Surrogate-model predictions

With ML-HSE, we obtain for C on Al's site next to Se on O's site in α-Al2O3 (R-3c) (remark: shallow levels aren't counted) a (3−/4−) charge transition level above the VBM of 7.32 eV. With ML-HSE, we obtain for a complex of a Be-for-Hf substitution and an Y-for-Hf substitution (Be(Hf)–Y(Hf)) in baddeleyite-type HfO2 (remark: shallow levels aren't counted) a (1+/0) charge transition level above the VBM of 0.62 eV. With surrogate HSE, we obtain for Ba on Zr's site next to Te on O's site in monoclinic ZrO2 (P21/c) (remark: shallow levels aren't counted) a (0/2−) charge transition level above the VBM of 2.5 eV. With ML-HSE, we obtain for a complex of a Se-for-O substitution and a W-for-Hf substitution (Se(O)–W(Hf)) in ordered Hf0.5Zr0.5O2 (Pc) (an ordered alloy) (remark: shallow levels aren't counted) a (8+/6+) charge transition level above the VBM of 0.49 eV. With estimated HSE, we obtain for a complex of a P-for-Ga substitution and a Cl interstitial (P(Ga)–Cl(i)) in wurtzite GaN (remark: shallow levels aren't counted) a (2+/1+) charge transition level above the VBM of 1.54 eV. With ML-predicted HSE, we obtain for a complex of a Ga-for-C substitution and a Ga-for-Si substitution (Ga(C)–Ga(Si)) in 4H-SiC (remark: shallow levels aren't counted) a (1−/2−) charge transition level above the VBM of 2.2 eV. Calculations on a complex of a P-for-Si substitution and a H interstitial (P(Si)–H(i)) in α-quartz SiO2 (P3221) with ML-predicted HSE (remark: shallow levels aren't counted) yield a (2+/0) charge transition level above the VBM of 3.31 eV. Calculations on a complex of a Co interstitial and interstitial N (Co(i)–N(i)) in 2H-AlN with ML-HSE (remark: shallow levels aren't counted) yield a (3+/2+) charge transition level above the VBM of 0.56 eV. Calculations on a complex of a Ge-for-Hf substitution and a Ti-for-Hf substitution (Ge(Hf)–Ti(Hf)) in HfSiO4 (I41/amd) with surrogate HSE (remark: shallow levels aren't counted) yield a (3−/4−) charge transition level above the VBM of 6.91 eV.